A fitted model's guesses for materials that may not exist (not calculations)

ML-r2SCAN with HSE06 band edges predicts that Zr on Y's site in Y2(CN2)3 (space group C2/m) (remark: further charges may be stable) has a (+1/0) defect level above the top of the valence band of 2.80 eV.
ML-r2SCAN meta-GGA predicts that Y3Zn2Al (space group P4/mmm) has a formation energy per atom of -0.41 eV/atom.
ML-r2SCAN+rVV10 predicts that Sr6Ca2Sn3Ge9S32(010) (space group Cc) has a VBM depth below vacuum of 5.68 eV.
ML-r2SCAN meta-GGA gives Ti3Zr/a-Al2O3, with 2 interfacial O atoms per nm² (remark: a learned potential made the glass) a rigid work of separation of 3.52 J m⁻².
ML-r2SCAN+rVV10 gives CeRuAsNb(103) (space group P4/nmm) a γ_surf of 1.62 J m⁻².
an ML model of a dielectric-dependent hybrid with spin–orbit coupling gives the KTaO3/Pb0.5Ba0.5SnO3 interface, coherently strained to (001)-oriented Ba0.5Ca0.5Zr0.75Ti0.25O3 (remark: this method failed a lab check) a valence band offset ΔEv (positive if lower in Ba0.5Pb0.5SnO3) of -0.04 eV.
ML-r2SCAN with HSE06 band edges predicts that a V3Rh contact on ZnO(0001) (remark: this method failed a lab check) has an electron Schottky barrier of -0.72 eV.
ML-r2SCAN meta-GGA predicts that a NiAs contact on CdZnTe2(110) has a specific interfacial energy of 0.88 J m⁻².
ML-r2SCAN+rVV10 predicts that NiAl(110) on Ti-ended PbTiO3(100) (tetragonal perovskite structure) (remark: this method failed a lab check) has a reversible work per unit area to separate the interface into two free surfaces of 1.27 J m⁻².
ML-r2SCAN with HSE06's shift predicts that non-crystalline Si24.3Al9Ge5.9O34.7N26.1 (remark: a learned potential made the glass; this method failed a lab check) has a predicted Tauc band gap of 4.62 eV.
ML-r2SCAN meta-GGA gives Na2Lu3Mg3I9Cl8 (space group C2/m) a predicted electronic band gap of 3.66 eV.
ML-r2SCAN+U predicts that Sr2Mn4Ga3Sb3O18 (space group Cmc21) has an electron effective mass of 0.37 m_0.
ML-HSE06 hybrid DFT gives C11H10CrO3 (space group P21/m) a predicted electronic band gap of 4.16 eV.
ML-r2SCAN+rVV10 gives CsRbAgP (space group P21/m) a Tr(κL)/3 of the isotopically pure material at room temperature (BTE, r2SCAN functional) of 0.86 W/(m K).
ML-r2SCAN with HSE06 band edges predicts that V_Si in CaGa2Si2O8 (space group C2/c) (remark: further charges may be stable) has a (+1/0) defect level above the top of the valence band of 2.24 eV.
ML-RPBE predicts that Co6Sn23(111) (space group Fm-3m) has a RPBE Ead(OH) of 0.25 eV.
ML-r2SCAN with hybrid band edges gives a-Ta2O5/1L-MoS2 (remark: a learned potential made the glass; this method failed a lab check) a conduction band offset ΔEc (positive if lower in MoS2) of 1.11 eV.
ML-r2SCAN meta-GGA predicts that CaScRh4 (space group F-43m) has a formation energy per atom of -0.57 eV/atom.
ML-r2SCAN+rVV10 predicts that double-layer Nb3WTe8 (remark: this method failed a lab check) has an energy per unit area required to separate the layers of 0.375 J m⁻².
ML-r2SCAN meta-GGA gives KHf6TaFe8 (space group P2/c) an ωp of 2.55 eV.
ML-HSE06 hybrid DFT gives non-crystalline S-Ge-Te (44 at.% Ge and 9 at.% Te, balance S) (remark: a learned potential made the glass) a predicted electronic gap not counting tail states of 2.06 eV.
ML-DFT (PBEsol) predicts that HfZn(131) (space group Cmcm) has an E_vac − EF of 4.07 eV.
ML-r2SCAN+U predicts that Y2NiRuO6 (space group C2/m) (temperature: 300 K) has a lattice contribution to thermal conductivity in the isotopically pure limit of 7.7 W/(m K).
ML-r2SCAN+rVV10 predicts that Nb5Si3(110) [I4/mcm] deposited on W(110) [Pm-3n] (remark: this method failed a lab check) has a work per unit area to separate the interface into two free surfaces of 5.69 J m⁻².
ML-r2SCAN+rVV10 gives Ti(0001) [P63/mmc] deposited on BiTaO4(100) [Pnna] (remark: this method failed a lab check) a work per unit area to separate the interface into two free surfaces of 4.35 J m⁻².
ML-r2SCAN on a learned potential's paths predicts that Ge migration by the interstitial mechanism in Fe5Ge3 (space group Cmcm) (path: the easiest) has an Em of 0.60 eV.
ML-r2SCAN meta-GGA gives BaSr3Pd4Pt4Au12 (space group Cm) a predicted electronic band gap of 0.00 eV.
ML-r2SCAN meta-GGA gives MoRu4Al3 (space group I4/mmm) a shear modulus μ of 128 GPa.
ML-r2SCAN meta-GGA predicts that a-Co-Fe-B-W (40 at.% Fe, 8 at.% B and 8 at.% W, balance Co) (remark: a learned potential made the glass) has a ΔEf of 0.12 eV/atom.
ML-r2SCAN meta-GGA gives an amorphous SiO2/HfO2 stack with an oxide layer whose cations are 75% neodymium and 25% strontium (remark: a learned potential made the glass; this method failed a lab check; the HfO2 is largely crystalline) a ΔVth of -0.774 V.
ML-r2SCAN+rVV10 predicts that non-crystalline Te-P (7 at.% P, balance Te) (remark: a learned potential made the glass) has a ΔEf of 0.15 eV/atom.
ML-r2SCAN meta-GGA gives Pb3Sn on amorphous ZrO2 (remark: a learned potential made the glass) a rigid work of separation of 0.27 J m⁻².